compound  symmetry  functional  bulk resistivity at room temperature [uOhm cm]
TiZr7  #167  ML-r2SCAN  81
CdHf3  #223  ML-PBEsol + spin-orbit coupling  37.4
InLiGe3  #82  ML-r2SCAN  50
PrAu5Hg2  Immm  ML-r2SCAN  25.3
GaPd4Pt2  #139  ML-r2SCAN  11.5
PtMgEu  #62  ML-PBEsol  20.2
Ag3LaSi2  #12  ML-PBEsol  36.3
Ta7AsW3C8  #6  ML-r2SCAN  42.9
Nb3Ir6W  I4/m  ML-r2SCAN  35.0
IrSrBa2  #63  ML-r2SCAN  53
GaRh3Sc3  #63  ML-r2SCAN  43.1
Pd3AuBa  #107  ML-r2SCAN  19.3
Ga2V3N  #213  ML-r2SCAN  89
PdGa12LuGd3  #81  ML-PBEsol + spin-orbit coupling  38.5
CoMnP6  #12  ML-PBEsol + spin-orbit coupling  80
Pa3Cu3AsP4Pd8  #129  ML-r2SCAN  58
Hf2BaN3  #71  ML-r2SCAN  39.6
Sn3Ni6Cu3V4Be34  #59  ML-PBEsol  36.1
Ca2LaCuGe3Pd2  #1  ML-r2SCAN  48
ZrLa2C2  #12  ML-PBEsol  74
PdNi3  #139  ML-PBEsol  2.56
Au2ZrMg3  #26  ML-r2SCAN  39.4
In3CuPt4Ba2  #115  ML-r2SCAN  28.9
Ir6HfGe6  #191  ML-PBEsol  46.2
Al4Mn4Ta3Zr4  #157  ML-r2SCAN  136
Mo4Ga9Mg6Hf3  #225  ML-r2SCAN  77
RhPt9CsSiAs2  #38  ML-r2SCAN  40.6
GaPt8Fe2  #12  ML-r2SCAN  36.1
HgNbZrC  #143  ML-PBEsol  21.6
Pt6Co3Zn8Sc6  #15  ML-r2SCAN  66
YIr3  Pbcm  ML-PBEsol + spin-orbit coupling  107
Ti2Zr2C3  #166  ML-PBEsol  19.1